Approximate values from a learned model for possibly hypothetical materials.

With ML-r2SCAN+rVV10 with HSE06 band edges, we obtain for the Au(110)/single-layer SnSe2 contact (remark: this method failed a lab check) an electron barrier of 0.03 eV.
With ML-r2SCAN+rVV10 with HSE06 band edges, we obtain for the In(001)/single-layer ZrS2 contact (remark: this method failed a lab check) an electron barrier of 0.31 eV.
Calculations on the Re(0001)/single-layer BiOCl contact with ML-r2SCAN+rVV10 with HSE06 band edges (remark: this method failed a lab check) yield an electron barrier of -0.35 eV.
Calculations on the TiN(100)/single-layer WSi2N4 contact with ML-r2SCAN+rVV10 with HSE06 band edges (remark: this method failed a lab check) yield an electron barrier of 0.08 eV.
With ML-r2SCAN+rVV10 with HSE06 band edges, we obtain for monolayer ZrS3 on TaN(100) (remark: this method failed a lab check) an electron barrier of 0.06 eV.
With ML-r2SCAN+rVV10 with HSE06 band edges, we obtain for the TaS2/single-layer ZrSe3 contact (remark: this method failed a lab check) an electron barrier of 1.10 eV.
With ML-r2SCAN+rVV10 with HSE06 band edges, we obtain for the Ag(100)/single-layer MoSe2 contact (remark: this method failed a lab check) an electron barrier of 0.53 eV.
Calculations on monolayer HfSe2 on Cu(100) with ML-r2SCAN+rVV10 with HSE06 band edges (remark: this method failed a lab check) yield an electron barrier of 0.20 eV.
Calculations on the Au(110)/single-layer α-In2Se3 (octahedral In down) contact with ML-r2SCAN+rVV10 with HSE06 band edges (remark: this method failed a lab check) yield an electron barrier of -0.49 eV.
Calculations on the TiC(100)/single-layer InSe contact with ML-r2SCAN+rVV10 with HSE06 band edges (remark: this method failed a lab check) yield an electron barrier of 0.49 eV.
With ML-r2SCAN+rVV10 with HSE06 band edges, we obtain for the Td-MoTe2/single-layer Sb2Te3 contact (remark: this method failed a lab check) an electron barrier of 0.32 eV.
Calculations on the Al(111)/single-layer MoSi2N4 contact with ML-r2SCAN+rVV10 with HSE06 band edges (remark: this method failed a lab check) yield an electron barrier of 0.24 eV.